Machine-learning estimates, not calculations

monoclinic HfO2 (P21/c), Mg on Hf's site next to Re on Hf's site by ML-HSE06 hybrid DFT (remark: shallow levels aren't counted) => ε(0/-1) − E_v 3.07 eV
theta-Al2O3, carbon incorporated on the oxygen sublattice neighboring sulfur incorporated on the oxygen sublattice (CO–SO) by ML-predicted HSE06 hybrid DFT (remark: shallow levels aren't counted) => ε(-1/-2) − E_v 4.86 eV
4H-SiC, antimony incorporated on the silicon sublattice neighboring an interstitial iron atom (Sb(Si)–Fe(i)) by surrogate HSE06 hybrid DFT (remark: shallow levels aren't counted) => ε(+1/0) − E_v 3.13 eV
m-ZrO2, strontium incorporated on the zirconium sublattice neighboring the zirconium vacancy (SrZr–VZr) by ML-estimated HSE06 hybrid DFT (remark: shallow levels aren't counted) => ε(-4/-6) − E_v 2.79 eV